Estimates from a network trained on simulations for materials that may not exist.

[ML-DFT (r2SCAN)] cubic MnSc2Se4 (manganese scandium selenide) (No. 227), neutral selenium monovacancy, Se-rich limit: E_f = 4.09 eV
[ML-DFT (r2SCAN)] orthorhombic Mg2MoO4 (magnesium molybdenum oxide) (No. 55), neutral magnesium monovacancy, Mg-rich limit: E_f = 4.24 eV
[ML-DFT (r2SCAN)] orthorhombic La-In-Zn compound La4In3Zn (No. 25), neutral zinc monovacancy, Zn-rich limit: E_f = 1.05 eV
[ML-r2SCAN+rVV10] trigonal CaMg2Zn4SeS6 (No. 156), neutral sulfur monovacancy, S-rich limit: E_f = 4.16 eV
[ML-r2SCAN+U] trigonal Ba3PbZr2O9 (barium lead zirconium oxide) (No. 164), neutral barium monovacancy, Ba-rich limit: E_f = 9.88 eV
[ML-hybrid DFT (HSE06)] monoclinic YInWO6 (yttrium indium tungsten oxide) (No. 13), neutral oxygen monovacancy, O-rich limit: E_f = 4.58 eV
[ML-DFT (r2SCAN)] trigonal W2Si3As3S4 (No. 149), neutral silicon monovacancy, Si-rich limit: E_f = 2.74 eV
[ML-r2SCAN+rVV10] monoclinic Mg3BiSe4 (magnesium bismuth selenide) (No. 12), neutral selenium monovacancy, Se-rich limit: E_f = 2.54 eV
[ML-r2SCANh] monoclinic Ga3GeCN3 (No. 6), neutral nitrogen monovacancy, N-rich limit: E_f = 3.57 eV
[ML-r2SCAN+U] monoclinic Li2SnO3 (lithium stannate) (No. 12), neutral oxygen monovacancy, O-rich limit: E_f = 4.52 eV
[ML-DFT (r2SCAN)] AgGaSeS (Cc), neutral S vacancy, S-rich: E_f = 2.50 eV
[ML-r2SCAN+rVV10] orthorhombic Sr-Sn compound Sr2Sn (No. 62), neutral strontium monovacancy, Sr-rich limit: E_f = 2.33 eV
[ML-DFT (r2SCAN)] monoclinic ordered HfGe0.5Si0.5 (No. 11), neutral hafnium monovacancy, Hf-rich limit: E_f = 2.96 eV
[ML-DFT (r2SCAN)] Nb2NiP (P21/m), neutral P vacancy, P-rich: E_f = 4.42 eV
[ML-r2SCAN+rVV10] monoclinic Sr3Bi2Se6 (strontium bismuth selenide) (No. 12), neutral selenium monovacancy, Se-rich limit: E_f = 2.50 eV
[ML-r2SCAN+rVV10] RbErHgTe3 (Cmcm), neutral Te vacancy, Te-rich: E_f = 1.51 eV